Estimates for ideal, clean interfaces

formula & method & remark & result \\
\hline
orthorhombic Pd3S(001) on tetragonal PdHg(101) & ML-estimated r²SCAN+rVV10 & - & ideal work of separation (W_sep) 1.97 J/m2 \\
orthorhombic NiGe(101) on rhombohedral RbDyS2(0001) & ML-estimated r²SCAN+rVV10 & this method failed a lab check: work of separation & ideal work of separation (W_sep) 0.38 J/m2 \\
Fm-3m HfC(100) on I4/m Nb5Te4(110) & ML-estimated r²SCAN+rVV10 & - & ideal work of separation (W_sep) 0.87 J/m2 \\
Im-3m Ta(110) on Imm2 SrSi6N8(100) & ML-estimated r²SCAN+rVV10 & this method failed a lab check: work of separation & ideal work of separation (W_sep) 3.42 J/m2 \\
cubic Mo3Ge(100) on rhombohedral InF3(10-14) & ML-estimated r²SCAN+rVV10 & this method failed a lab check: work of separation & ideal work of separation (W_sep) 2 J/m2 \\
Re(0001)/Mo-terminated Mo2B(001) interface & ML-estimated r²SCAN+rVV10 & this method has passed no lab check, and failed one on pairs that react & separation work 5.78 J/m2 \\
cubic Fe(100) on rhombohedral LiPb(11-20) & ML-estimated r²SCAN+rVV10 & - & ideal work of separation (W_sep) 2.38 J/m2 \\
tetragonal Zr9S2(001) on CaFe2O4-type SrIn2O4(001) & ML-estimated r²SCAN+rVV10 & this method failed a lab check: work of separation & ideal work of separation (W_sep) 3.05 J/m2 \\
rhombohedral Y2C(0001) on cubic SrTe(100) & ML-estimated r²SCAN+rVV10 & this method failed a lab check: work of separation & ideal work of separation (W_sep) 0.79 J/m2 \\
Im-3m Fe(111) on R-3m CsICl2(10-11) & ML-estimated r²SCAN+rVV10 & this method failed a lab check: work of separation & ideal work of separation (W_sep) 1.65 J/m2 \\
bcc Cr(110) on tetragonal Hf2Si(211) & ML-estimated r²SCAN+rVV10 & - & ideal work of separation (W_sep) 3.59 J/m2 \\
CsCl-type HoHg(110) on hexagonal VP(10-10) & ML-estimated r²SCAN+rVV10 & - & ideal work of separation (W_sep) 2.29 J/m2 \\